# Neural-network predictions for materials that may not exist (not calculations)

With ML-DFT-r2SCAN, we obtain for Mg₂RuO₄ (P4₁22) a 11 component of the elastic stiffness tensor in Voigt notation of 261 GPa.